formula, symmetry, system, functional, remark, result
non-crystalline Co0.88O0.12, -, -, ML-DFT (r2SCAN), a learned potential made the glass, formation energy -0.06 eV/atom
TaC4As4·2H2O, #148, -, ML-r²SCAN+U+rVV10, without LO-TO splitting, highest zone-center phonon frequency 2952 cm⁻¹
CsSc3Cu8Se3S6, #4, at 300 K, ML-DFT (r2SCAN), -, isotopically pure lattice thermal conductivity 0.74 W/(m K)
YNiSn, #189, -, ML-DFT (r2SCAN), -, predicted band gap 0.00 eV
CuPd (110)/AlF3 (11−20) stack, -, -, ML-r²SCAN+rVV10 with HSE06 band edges, -, electron barrier 1.88 eV
Ba3Mn2Si2S10, P-1, (010) surface, ML-DFT (r2SCAN), -, ionization potential 4.80 eV
"GaAs/Al0.6875Ga0.3125As0.5625P0.4375 heterojunction, coherently strained to (001)-oriented GaP", -, -, ML-HSE06 with spin–orbit coupling, this method failed a lab check, hole barrier from the first layer into the second 0.70 eV
Ti24PN3, #2, -, ML-DFT (r2SCAN), -, shear modulus 68 GPa
Nb3InC(130), #63, -, an ML model of the study of adsorption in HSE06 (starting from r²SCAN's structures), -, adsorption energy of Cl by HSE06 -2.44 eV
MgInGeAs3(20-1), #8, -, ML-r²SCAN+rVV10, -, surface energy 0.78 J/m²
Cmcm NbB(111) on Pnma CuSbS2(001), -, -, ML-r²SCAN+rVV10, this method failed a lab check, work of separation 2.10 J/m²
amorphous Ge42Si14Se44, -, -, ML-r²SCAN+rVV10, a learned potential made the glass, Young's modulus 35.9 GPa
LiCuZn2Ga2Si6S6, #12, -, ML-hybrid DFT (HSE06), -, predicted band gap 1.24 eV
Na(110) on ZrO2(210) (polar orthorhombic hafnia structure), -, -, ML-r²SCAN+rVV10, this method failed a lab check, work of separation 0.87 J/m²
ZrSn2O6, Pca21, -, ML-r²SCAN+rVV10, -, hole mass 3.3 m_e
Cu with O in solid solution (800 K), -, -, ML-DFT (r2SCAN), -, free energy of segregation to grain boundaries -0.80 eV
CaAs2Se4, #15, -, ML-r²SCAN+rVV10, -, bulk modulus 24.1 GPa
non-crystalline Ga0.25Mg0.06Te0.69, -, -, ML-r²SCAN+D3, a learned potential made the glass, predicted gap without tail states 1.13 eV
interface between Ni3Al and ZrO2, -, -, ML-DFT (r2SCAN), a learned potential made the glass; this method failed a lab check, effective work function 4.17 eV
Li2VO2(AsO4), #4, at 300 K, ML-DFT (r2SCAN), -, isotopically pure lattice thermal conductivity 2.08 W/(m K)
Mg3Sb2, #164, Na-on-Mg substitution (NaMg), ML-r²SCAN+rVV10 with HSE06 band edges, further charges may be stable, transition level above valence band (0/-1) 0.00 eV
Sc8Ni2Ag(20-1), #12, -, ML-RPBE, -, adsorption energy of H by RPBE -0.95 eV
Rb2CeMnO4, #10, -, ML-hybrid DFT (HSE06), -, electronic permittivity 3.77
Fm-3m TaC(100) on P-4m2 Ga2AsP(100) [zincblende (110)], -, -, ML-r²SCAN+rVV10 with HSE06 band edges, this method failed a lab check, electron barrier 1.17 eV
LaTi4Ru5, #123, -, ML-DFT (r2SCAN), -, plasma frequency 3.92 eV
non-crystalline Y0.51Se0.49, -, -, ML-r²SCAN+rVV10, a learned potential made the glass, formation energy -1.62 eV/atom
OsO2/BeTe (110) metal-semiconductor junction, -, -, ML-DFT (r2SCAN), -, interface energy -3.08 J/m²
MnGeO2(BO3), P-1, -, ML-r²SCAN+U, -, mean electron effective mass 3.9 electron masses
Ta, Im-3m, dilute Si solute, ML-DFT (r2SCAN), -, heat of solution from its element -0.68 eV
C12H8ClF3N2O3, #2, -, ML-r²SCAN+rVV10, -, hole mass 10.1 m_e
PbLaBi3Si3O13, P63, -, ML-DFT (r2SCAN), -, bulk modulus 78 GPa
monolayer GaS on TiN(110), -, -, ML-r²SCAN+rVV10 with HSE06 band edges, this method failed a lab check, electron barrier 0.87 eV